junction between β-Ga0.75Al1.25O3 and β-Ga1.25Al0.75O3 (substrate: β-AlGaO3(001)) / an ML model of a dielectric-dependent hybrid + spin-orbit coupling (remark: this method failed a lab check) / conduction band offset ΔE_c (positive if lower in the first layer) -0.51 eV
junction between strontium titanate and sodium niobate (substrate: K0.5Na0.5TaO3(001)) / an ML model of a dielectric-dependent hybrid + spin-orbit coupling (remark: this method failed a lab check) / conduction band offset ΔE_c (positive if lower in the first layer) -0.38 eV